Neural-network predictions (not calculations).

Calculations on amorphous Hf0.8Nd0.2O1.9/InP with ML-r2SCAN with hybrid band edges (remark: a learned potential made the glass; this method failed a lab check; 4f levels left out) yield a conduction band offset ΔE_c (positive if lower in InP) of 2.63 eV.
Calculations on the (211) tetragonal BiPO4 surface [I-4] with ML-r2SCAN meta-GGA yield a surface formation energy of 0.54 J/m².
Calculations on monoclinic C12H15NO5S [P21] with ML-r2SCAN+rVV10 yield a compression modulus of 13.4 GPa.
With ML-r2SCAN+rVV10 with HSE06 band edges, we obtain for the matlockite-type LaOBr(001)/Ru(0001) interface an n-SBH of 1.48 eV.
Calculations on the CrB-type NbB(111)/Mo(110) interface with ML-r2SCAN+rVV10 (remark: this method failed a lab check) yield a separation work of 4.96 J/m².
With ML-r2SCAN meta-GGA, we obtain for amorphous S43Y24Ta20Ge13 oxynitride with 23% N (remark: a learned potential made the glass) an energy of formation of -2.34 eV atom⁻¹.
With ML-r2SCAN+rVV10, we obtain for tetragonal LaCuOSe(101) with a trigonal Sb2Te(0001) overlayer (remark: this method failed a lab check) an ideal work of separation (W_sep) of 0.48 J/m².
With ML-r2SCAN+rVV10 with HSE06 band edges, we obtain for F on Te's site in InSiTe3 [P-31m] (in the growth that favours it most) (remark: further charges may be stable) a defect formation energy E^f for a mid-gap Fermi level of 0.90 eV.
With ML-r2SCAN meta-GGA, we obtain for Ti2Zn3Al [P63/mmc] an elastic shear modulus of 86 GPa.
Calculations on orthorhombic InTl2F5 [Cmcm] with ML-r2SCAN meta-GGA yield a m_h of 1.85 m_0.
Calculations on amorphous In50Ga12Si38 alloy (at.%) with ML-r2SCAN meta-GGA (remark: a learned potential made the glass) yield a static relative permittivity of 22.3.
With ML-r2SCAN+rVV10, we obtain for cubic AgSe2 [Pa-3] an elastic shear modulus of 18.5 GPa.
With ML-HSE06 with spin-orbit coupling where it matters, averaged at 300 K, over all directions, we obtain for BiLi3Te3 [R-3] an average hole effective mass (HSE06) of 0.95 m_0.
With ML-r2SCAN meta-GGA, we obtain for manganese in nickel at 450 K a grain boundary segregation free energy of -0.22 eV.
Calculations on orthorhombic Sm2BaSi2B2O11 [Pnma] with ML-r2SCAN meta-GGA (remark: 4f levels left out) yield a predicted bandgap of 5.78 eV.
With ML-r2SCAN+rVV10 with HSE06 band edges, we obtain for Pm-3m NbIr3(110) on Fm-3m ThO2(111) (remark: this method failed a lab check) an n-SBH of 2.41 eV.